# Output of a DFT surrogate

ML-r²SCAN gives Ca$_3$Mo$_2$N$_6$ (No. 44) a CBM effective mass of 1.10 m_0. ML-r²SCAN predicts that BaCr$_2$O$_4$ (No. 2) has a CBM effective mass of 2.57 m_0. ML-r²SCAN gives KZrF$_5$ (No. 44) a CBM effective mass of 5.8 m_0. ML-r2SCAN+rVV10 gives HgZnTe2 (P-4m2) a CBM effective mass of 0.058 m_0.